Estimates, from a fitted model

# ML-estimated band gap [electron volts]; ML-estimated isotropic shear modulus [GPa]; ML-estimated hardness [GPa]
Na6Gd4Al3BiS15 is 2.8 24.7 2.21
FeBiTeO₆ is 2.3 61 6.7
BaHIO is 5.1 9.9 1.26
ZrTl₂S₂O₆F₂ is 4.1 14.3 1.79
Cs2AgBiCl5.17I0.83 is 2.6 9.3 0.81
CsPbBr₂.₀₆Cl₀.₉₄ (space group Pnma) is 2.5 7.7 0.432
K₁.₇₇Cs₁.₂₃Nb₂AsSe₁₁ is 1.5 9.9 1.30
Lu(AlS2)3 is 3.3 29.0 3.66
Rb0.04K2.96ScV2S8 is 1.6 11.8 1.65
Ni₂Ti₀.₁₈Te₂.₈₂O₈ is 3.6 35.6 4.09
CsHf₁.₆W₀.₄O₆ is 3.7 52 7.3
Rb₀.₀₈K₂.₉₂Ta₂Ag₃S₈ is 2.6 9.5 1.33
K3Zn6S4ClO19 is 5.9 24.9 2.93
Na₃RhP₂S₈ is 1.9 11.8 1.52
Cs₂BaTa₂Se₁₁ is 1.6 10.0 1.41
NiZrN₂ (space group P6₃/mmc) is 1.2 116 12.5
ZnInAgS3 is 2.3 20.7 2.07
KYTi₂O₆ is 3.3 97 8.4
Cs₂Rb₉Zn₃In₃S₁₃ is 3.3 12.0 1.34
Fe₃.₆₈Al₀.₃₂As₂O₁₁ is 2.3 53 6.8
Ca₈Re₂W₃O₂₄ is 2.8 48.8 5.6
MgGe₀.₀₆Ti₁.₉₄O₅ (space group Cmcm) is 3.4 78 8.1
Cd₀.₈Al₀.₈₄In₁.₂₆Ag₀.₁Te₄ is 1.5 15.3 1.85
KSbS1.8Se0.2 is 1.8 9.8 0.71
CsRbSe is 3.1 6.0 0.445
Sr₂C₄O₁₁ is 6.8 21.7 2.38
As₆Cu₁₁O₂₆ is 2.6 37.8 4.97
Cs₀.₉K₀.₁Cl is 8.0 8.8 0.236
Ho₀.₄Tm₀.₆CrWO₆ is 2.3 86 10.0
Hg₀.₉₁Mn₀.₀₉Ga₂Se₄ is 1.9 20.7 2.14
HfS₁.₈₂Te₀.₁₈ is 1.1 25.9 2.33
Mg₂CuS₂Br₂ is 1.8 16.4 1.59